# A fitted model's guesses for possibly hypothetical materials (not simulated directly)

[ML-HSE06] Sn2GeS3 [Cmcm]: clamped-ion dielectric permittivity ε(∞) = 12.8
[ML-r²SCAN and r²SCAN+rVV10] Cs2NaTlBi2 [Ibam]: clamped-ion dielectric permittivity ε(∞) = 10.5
[ML-r²SCAN] orthorhombic La3BiS7 [Cmcm, #63]: clamped-ion dielectric permittivity ε(∞) = 8.6
[ML-r²SCAN] rhombohedral SrSnSe2 [R-3m, #166]: clamped-ion dielectric permittivity ε(∞) = 8.6
[ML-r²SCAN] NaYSb2Te5 [Pa-3]: clamped-ion dielectric permittivity ε(∞) = 12.8
[ML-HSE06] orthorhombic Zn4S3Cl2 [Pmn2_1, #31]: clamped-ion dielectric permittivity ε(∞) = 4.10
[ML-HSE06] monoclinic MgPtF6 [C2/m, #12]: clamped-ion dielectric permittivity ε(∞) = 2.42
[ML-r²SCAN and r²SCAN+rVV10] triclinic BaCu2SnSe3S [P1, #1]: clamped-ion dielectric permittivity ε(∞) = 7.58
[ML-HSE06, on the structure from r²SCAN] monoclinic CuAl3O5 [C2/m, #12]: HSE06 electronic dielectric constant = 3.39
[ML-HSE06] tetragonal Mg5Be3Hg2Se6S4 [I-42d, #122]: clamped-ion dielectric permittivity ε(∞) = 5.17
[ML-r²SCAN] orthorhombic LiCaSb [Pnma, #62]: clamped-ion dielectric permittivity ε(∞) = 9.0
[ML-HSE06] monoclinic Nb2ZnHgO7 [C2/m, #12]: clamped-ion dielectric permittivity ε(∞) = 4.78